Estimates from a network trained on simulations (not calculations)

## Ba2Ga2MgP4 [C2/m], substitutional Si impurity at the P site (SiP)
ML-hybrid DFT (HSE06) results
remark: further charges may be stable
transition level above valence band (+1/0): 0.18 eV

## Cu3Au(111) on Nb2C(01−12) (anti-CdI2 structure)
ML-r²SCAN+rVV10 results
remark: this method failed a lab check
work of separation: 3.17 J/m²

## (010) AlBaNdS4 surface [Pccn], from the bulk band edges
ML-hybrid DFT (HSE06) results
remark: 4f levels left out
ionization potential: 5.17 eV

## Bi4As2Se3 [C2/m]
ML-GW (G₀W₀@HSE06) results
estimated band gap: 0.30 eV